Estimated by a model fitted to DFT

cubic Nb3Ge(100) covered by MAX-phase Ti2GaN(0001) by estimated r²SCAN+rVV10 -> work of separation 4.4 J/m^2
tetragonal Pr2O2Te(101) covered by cubic CoGa(111) by estimated r²SCAN+rVV10 (remark: this method failed a lab check: work of separation) -> work of separation 1.68 J/m^2
cubic Li2Te(111) covered by 4H-CdBr2(0001) [4H polytype] by estimated r²SCAN+rVV10 -> work of separation 0.23 J/m^2
cubic LaCd(110) covered by tetragonal Pd4S(100) by estimated r²SCAN+rVV10 -> work of separation 3.52 J/m^2
SiC(110) (F-43m) covered by hexagonal CrSb(0001) by estimated r²SCAN+rVV10 (remark: this method failed a lab check: work of separation) -> work of separation 2.48 J/m^2
tetragonal Pb2ZrTiO6(110) [perovskite (100)] covered by bcc Ta(110) by estimated r²SCAN+rVV10 (remark: this method failed a lab check: work of separation) -> work of separation 2.31 J/m^2
tetragonal BaTiO3(110) covered by P-AuBr(001) by estimated r²SCAN+rVV10 -> work of separation 0.28 J/m^2
CsCl-type LiTl(110) covered by tetragonal TiAl3(001) by estimated r²SCAN+rVV10 -> work of separation 1.96 J/m^2
Pnma NiSi(111) on P-3m1 Hf2N2S(0001) by estimated r²SCAN+rVV10 (remark: this method failed a lab check: work of separation) -> work of separation 1.98 J/m^2
hexagonal Ti2GaC(0001) covered by orthorhombic SrSn(010) by estimated r²SCAN+rVV10 -> work of separation 1.81 J/m^2
antifluorite Ir2P(111) covered by monoclinic TaAs2(20-1) by estimated r²SCAN+rVV10 -> work of separation 2.7 J/m^2
orthorhombic CoB(001) covered by cubic ScSb(100) by estimated r²SCAN+rVV10 -> work of separation 2.48 J/m^2